Calculated results with some random noise added

We ran approximate HSE06 on Mg at an Al site beside C at an O site in sapphire (Al2O3) and found that its binding energy (positive if they attract) (C_O(+1) + Mg_Al(-1) → C_O–Mg_Al(0)) is 0.52 eV.
We ran approximate HSE06 on a F interstitial beside Al in place of one Ga atom in wurtzite GaN (remark: Al_Ga–F_i can rearrange into a lower defect; F_i can rearrange into a lower defect) and found that its binding energy (positive if they attract) (Fermi level at mid-gap) is 0.12 eV.
When a complex of an Al atom occupying a Si site and a H interstitial in 3C-SiC is calculated with approximate HSE06, the binding energy (positive if they attract) (Al_Si(-1) + H_i(+1) → Al_Si–H_i(0)) is 1.55 eV.